# Output of a DFT surrogate for materials that may not exist (not first-principles results)

At the ML-r2SCAN level, Ba2Rh2Cd [P4/mbm] shows an elastic constant C33 of 78 GPa.
According to ML-r2SCAN, Y4PtIn3 [#123] has an elastic constant C33 of 87 GPa.
At the ML-r2SCAN level, Am2O2I [#12] shows an elastic constant C33 of 76 GPa.
According to ML-r2SCAN, K3TaSb2SeO10 [P2/m] has an elastic constant C33 of 108 GPa.
At the ML-r²SCAN+U level, CuAs2O6 [#12] shows an elastic constant C33 of 181 GPa.
According to ML-r²SCAN+rVV10, Hf4Zr2GeSe13 [#15] has an elastic constant C33 of 40 GPa.
According to ML-r²SCAN+U, ordered Ba0.25Sr0.75Mn2AgTe2O9 [#159] has an elastic constant C33 of 158 GPa.
At the ML-r2SCAN level, Ni3PtP8 [#148] shows an elastic constant C33 of 321 GPa.